ML estimates for known or invented materials (not simulated directly)

[ML-r²SCAN] a-SiO₂/a-HfO₂ (oxide layer: 50% Ra + 50% Sm) (remark: a learned potential made the glass; this method failed a lab check; the HfO2 is largely crystalline): threshold voltage shift ΔVth = -0.831 V
[ML-r2SCAN+rVV10 with HSE06 band edges] LiSc₂Bi₃Pd₂Se₈ (space group P1, No. 1), bismuth vacancy, growth conditions most conducive to defect formation (remark: further charges may be stable): E_form (EF at midgap) = 0.62 eV
[ML-r2SCAN+rVV10] C₈H₁₆Ga₂N₈Pt (space group P1̄, No. 2): electron effective mass m* = 3.4 m_e
[ML-r²SCAN] MgIr₆Ge₆ (space group Immm, No. 71): predicted bandgap energy = 0.00 eV
[ML-r2SCAN+rVV10] amorphous Ti58Si23Ta19 oxide (remark: a learned potential made the glass): gravimetric density = 4.33 g/cc
[ML-r2SCAN with HSE06 band edges] Cd₂GeTe₄ (space group P4̄2m, No. 111), palladium substitutional on tellurium, growth conditions most conducive to defect formation (remark: further charges may be stable): E_form (EF at midgap) = 1.96 eV
[ML-r²SCAN] In in Mo at 800 K: grain-boundary segregation free energy ΔG_seg = -0.90 eV
[ML-r²SCAN] ThBe₃Sn₂O₉ (space group P4₁22, No. 91): static dielectric constant = 13.4
[ML-r²SCAN] YbY2HfSe6 (space group R3), temperature: 300: isotopically pure average lattice thermal conductivity at 300 K (r2SCAN, BTE) = 2.17 W m-1 K-1
[ML-r2SCAN with HSE06 band edges] Zn₄O(AsO₄)₂ (space group P2₁/c, No. 14), lithium substitutional on zinc, growth conditions most conducive to defect formation (remark: further charges may be stable): E_form (EF at midgap) = 1.06 eV
[ML-HSE] KNa₇Te₇SeF₄₀ (space group C2, No. 5): predicted bandgap energy = 5.05 eV
[ML-r2SCAN+rVV10 with HSE06 band edges] Ni(100)–single-layer PtS₂ interface (remark: this method failed a lab check): n-type SBH = 1.25 eV
[ML-GGA-PBEsol] Co3S4 (space group Pm-3m): bulk resistivity at room temperature = 33.3 uOhm cm
[ML-r2SCAN with HSE06 band edges] SrMgP₃O₂N₅ (space group P2₁/c, No. 14), interstitial gold atom, growth conditions most conducive to defect formation (remark: further charges may be stable): E_form (EF at midgap) = 4.72 eV
[ML-r2SCAN with HSE06 band edges] Y₃BiO₃ (space group C2/m, No. 12), nitrogen substitutional on oxygen (remark: further charges may be stable): charge-state transition level (0/−) referenced to the VBM = 0.00 eV
[ML-HSE] K₃W₂Cl₉(0001) surface (space group P6₃/mmc, No. 194), from the bulk band edges: ionization potential = 5.67 eV
[ML-r²SCAN] Ti₃Pt₂Cu₃ (space group P6̄2m, No. 189): predicted bandgap energy = 0.00 eV
[ML-r2SCAN+rVV10] Al₂SbAs (space group I4̄2d, No. 122), pair of As_Sb and Sb_As antisite defects, charge: 0: defect formation energy E_form of a closely spaced antisite pair = 0.01 eV
[ML-r2SCAN+rVV10 with HSE06 band edges] argyrodite-type Ag₇AsS₆, lanthanum substitutional on silver (remark: further charges may be stable): charge-state transition level (0/−) referenced to the VBM = 1.55 eV
[ML-r²SCAN] ScTa₂N₃ (space group Immm, No. 71): bulk resistivity at room temperature = 25.8 uOhm cm
[ML-r2SCAN+rVV10] melt-quenched amorphous Si₁₇Sb₁₁Te₇₂ (at.%) (remark: a learned potential made the glass): gravimetric density = 5.07 g/cc
[ML-r2SCAN+rVV10] NdHf₃S₆ (space group C2/m, No. 12) (remark: 4f levels left out): predicted bandgap energy = 0.00 eV
[ML-r2SCAN+rVV10 with HSE06 band edges] film of monoclinic SnNb₂O₆(100) on monoclinic AlGa₃N₄(010) [wurtzite (11-20)]: valence-band edge of SnNb₂O₆ above that of AlGa₃N₄ = 0.42 eV
[ML-r2SCAN+rVV10 with HSE06 band edges] film of cubic CdSe(110) on rhombohedral RbYS₂(101̄4): valence-band edge of CdSe above that of RbYS₂ = 0.44 eV
[ML-r²SCAN] Nb₃Cu₄Si₄(411) surface (space group Immm, No. 71): work function Φ = 4.53 eV
[ML-r²SCAN] Ni₈Ga₁₂O₂₅(O₂) (space group Cmm2, No. 35), (001) face: E_surf = 1.36 J/m^2
[ML-r2SCAN+rVV10] Im-3m W(100) on P63/mmc AuSn(0001) (remark: this method failed a lab check): ideal work of separation = 3.66 J/m^2
[ML-r²SCAN] Tb₂ScPt₃Si₄ (space group Pmmm, No. 47): ΔHf = -1.18 eV atom⁻¹
[ML-r²SCAN] Al3Cu5Ge3Rh (space group Pmmn): plasma energy ħω_p = 4.93 eV
[ML-r2SCAN and r2SCAN+rVV10] ZrW₂O₈ (space group P3̄m1, No. 164): static dielectric constant = 10.3
[ML-r2SCAN+rVV10] C54-type TiSi₂(010)–TiAl(101) interface (remark: this method failed a lab check): ideal work of separation = 3.40 J/m^2
[ML-r2SCAN+rVV10] a-K₇₇C₂₃ (at.%, density 2.656 g/cm³) (remark: a learned potential made the glass): per-atom formation energy = -0.07 eV atom⁻¹